Estimates, from a fitted model

Columns: ML-estimated optical refractive index; ML-estimated formation energy [eV/atom]; ML-estimated band gap [eV]; ML-estimated linear thermal expansion coefficient [10⁻⁶ K⁻¹]; ML-estimated point of fusion [K]
Li2SiCrO6 is 1.94, -2.34, 2.44, 15.0, 980
Br4CdF3N is 1.85, -0.72, 2.95, 30.5, 370
BrIO4 is 2.10, -0.13, 2.99, 33.2, 480
EuHS2 is 2.40, -1.43, 1.98, 14.8, 1100
cubic perovskite CsF3Zn is 1.55, -2.87, 7.77, 17.8, 1000
AlCsO4Zr is 1.76, -3.30, 5.79, 9.3, 1800
GeSb2Zn (I-42d, no. 122) is 3.66, -0.08, 0.53, 7.6, 760
In0.47Ga0.53P is 3.11, -0.44, 1.95, 5.4, 1400
Br3C is 1.96, 0.00, 3.72, 37.7, 270
Rb0.05Cs0.95GaTiO4 is 1.75, -2.69, 4.67, 12.1, 1400
Ca0.87Fe0.13O is 1.90, -3.01, 3.36, 11.8, 2100
(OH4)2BaF6 is 1.38, -1.95, 9.29, 27.5, 430
RbSrBr3 is 1.63, -2.32, 6.26, 34.6, 970
H2Se is 1.84, -0.06, 4.24, 26.3, 300
H12MgNa2O14S2 is 1.47, -1.49, 7.15, 26.2, 610
Mn2Ni5P4Cl2O18 is 1.88, -2.00, 2.60, 9.0, 1400
C6FeIn6K3 is 2.74, 0.25, 1.45, 15.7, 1000
AlF6NaPd is 1.46, -2.93, 3.58, 15.9, 1100
CrGe2 is 5.25, -0.04, 0.36, 17.8, 1200
Fe3Mg2P7Si2 is 3.98, -0.49, 0.57, 9.7, 1400
B2O8Si2Zn is 1.64, -2.79, 7.27, 6.3, 1500
LiTa0.08Nb0.92In0.01O3 is 2.20, -2.79, 3.83, 13.8, 1500
Ba2ClN is 2.24, -1.63, 2.01, 17.0, 1400
Ca2O12S3Tl2 is 1.67, -2.02, 5.37, 17.9, 1000